Neural-network predictions for possibly hypothetical materials (not first-principles results).

The point defect In_i in In2Ga2Se3O3 (P61, hexagonal) was studied in ML-r²SCAN with HSE06 band edges (remark: further charges may be stable), where its donor level (0/+) above E_v equals 2.10 eV. K on Ba's site in Ba3SrOs2O9 (P-3m1) was studied in ML-HSE06 (remark: further charges may be stable), where its donor level (0/+) above E_v equals 0.14 eV. A Nd atom occupying a Ge lattice site in GeS2 (P2_1/c) was studied in ML-DD-RSH-CAM (remark: further charges may be stable; 4f levels left out), where its donor level (0/+) above E_v equals 1.45 eV. Within ML-r²SCAN with HSE06 band edges, the point defect V_Si in magnesium orthosilicate (Mg2SiO4) (Imma, orthorhombic) (remark: further charges may be stable) is found to have a donor level (0/+) above E_v of 1.70 eV. Within ML-r²SCAN with HSE06 band edges, the point defect V_In in In6MoO12 (R-3, rhombohedral) (remark: further charges may be stable) is found to have a donor level (0/+) above E_v of 1.75 eV. Within ML-DD-RSH-CAM, the point defect V_O in barium yttrium oxide (BaY2O4) (Fd-3m, cubic) (remark: further charges may be stable) is found to have a donor level (0/+) above E_v of 4.97 eV. Within ML-r²SCAN+rVV10 with HSE06 band edges, the point defect Sb_Zn in CaZn3S4 (Pmn21, orthorhombic) (remark: further charges may be stable) is found to have a donor level (0/+) above E_v of 2.26 eV. Within ML-r²SCAN+rVV10 with HSE06 band edges, interstitial As in AsS2 (C2221) (remark: further charges may be stable) is found to have a donor level (0/+) above E_v of 1.44 eV. Vanadium substituting for copper in AgCuAl2O4 (P-6m2, hexagonal) was studied in ML-r²SCAN with HSE06 band edges (remark: further charges may be stable), where its donor level (0/+) above E_v equals 1.67 eV. The point defect Cl_O in NaLiSrSiO4 (I-4, tetragonal) was studied in ML-DD-RSH-CAM (remark: further charges may be stable), where its donor level (0/+) above E_v equals 7.44 eV. Within ML-r²SCAN with HSE06 band edges, the point defect Sb_i in AgGeSbS3 (P21/c, monoclinic) (remark: further charges may be stable) is found to have a donor level (0/+) above E_v of 1.11 eV. Within ML-HSE06, Ni on Cu's site in CuBS2 (I-42d) (remark: further charges may be stable) is found to have a donor level (0/+) above E_v of 0.58 eV. Within ML-HSE06, Lu vacancy in Lu2SnO5 (C2) (remark: further charges may be stable) is found to have a donor level (0/+) above E_v of 1.19 eV. The point defect I_Se in lead(II) selenide (PbSe) (Fm-3m, cubic) was studied in ML-r²SCAN+rVV10 with HSE06 band edges (remark: further charges may be stable), where its donor level (0/+) above E_v equals 0.74 eV. The point defect Al_S in Al2SnS4 (I422, tetragonal) was studied in ML-r²SCAN with HSE06 band edges (remark: further charges may be stable), where its donor level (0/+) above E_v equals 1.48 eV. Within ML-HSE06, the point defect F_O in YAl3O6 (Ia-3, cubic) (remark: further charges may be stable) is found to have a donor level (0/+) above E_v of 5.68 eV. Within ML-r²SCAN with HSE06 band edges, the point defect Cr_Ca in calcium pyrotantalate (Ca2Ta2O7) (C2/m, monoclinic) (remark: further charges may be stable) is found to have a donor level (0/+) above E_v of 3.74 eV. The point defect Br_Te in Mg4Te3S (Pmn21, orthorhombic) was studied in ML-r²SCAN+rVV10 with HSE06 band edges (remark: further charges may be stable), where its donor level (0/+) above E_v equals 3.18 eV. The point defect F_Se in GeAsSe (Pnna, orthorhombic) was studied in ML-HSE06 (remark: further charges may be stable), where its donor level (0/+) above E_v equals 1.25 eV. The point defect O_i in lithium tantalate (LiTaO3) (R3c, rhombohedral) was studied in ML-HSE06 (remark: further charges may be stable), where its donor level (0/+) above E_v equals 1.60 eV. Within ML-HSE06, the point defect V_In in AgHgInS3 (Cm, monoclinic) (remark: further charges may be stable) is found to have a donor level (0/+) above E_v of 0.41 eV. The point defect Fe_Mg in BaMg2Bi2 (P-3m1, trigonal) was studied in ML-r²SCAN+rVV10 with HSE06 band edges (remark: further charges may be stable), where its donor level (0/+) above E_v equals 0.13 eV. Interstitial Na in Na2BaO2 (P-3m1) was studied in ML-r²SCAN with HSE06 band edges (remark: further charges may be stable), where its donor level (0/+) above E_v equals 4.20 eV. Fe on Ca's site in Ca2Sn (Pnma) was studied in ML-r²SCAN with HSE06 band edges (remark: further charges may be stable), where its donor level (0/+) above E_v equals 0.01 eV. Br on Te's site in Au3NbTe4 (P-43m) was studied in ML-HSE06 (remark: further charges may be stable), where its donor level (0/+) above E_v equals 0.87 eV. Ni on Sn's site in Zn3CdSn6Pd2S20 (P-1) was studied in ML-HSE06 (remark: further charges may be stable), where its donor level (0/+) above E_v equals 0.06 eV. The point defect Li_i in calcium hydride (CaH2) (Pnma, orthorhombic) was studied in ML-HSE06 (remark: further charges may be stable), where its donor level (0/+) above E_v equals 3.96 eV. Within ML-HSE06, Mg on Cu's site in Cu2MoS4 (P-42m) (remark: further charges may be stable) is found to have a donor level (0/+) above E_v of 0.93 eV. The point defect Fe_Hf in Er2HfS5 (Pnma, orthorhombic) was studied in ML-r²SCAN with HSE06 band edges (remark: further charges may be stable; 4f levels left out), where its donor level (0/+) above E_v equals 0.30 eV. Within ML-HSE06, O vacancy in Ca(HSeO4)2·H2O (P21/c) (remark: further charges may be stable) is found to have a donor level (0/+) above E_v of 1.59 eV. Within ML-r²SCAN with HSE06 band edges, the point defect S_N in Ba2VN3 (Cmce, orthorhombic) (remark: further charges may be stable) is found to have a donor level (0/+) above E_v of 2.01 eV. Within ML-r²SCAN with HSE06 band edges, the point defect O_i in Zr3Sn2Ge3O16 (Pmc21, orthorhombic) (remark: further charges may be stable) is found to have a donor level (0/+) above E_v of 1.21 eV.